Values estimated by a neural network for real and hypothetical materials

Cu₂VTlO₆ (No. 146); ML-r2SCAN+U; effective mass of conduction electrons within the a–b plane 1.58 m_e